MgZrSe3 (P21/m) was studied in ML-r2SCAN+rVV10, where its predicted bandgap energy equals 0.82 eV.
rhombohedral Hf3C2Cl2 (R-3m) was studied in ML-r2SCAN meta-GGA, where its predicted bandgap energy equals 0.00 eV.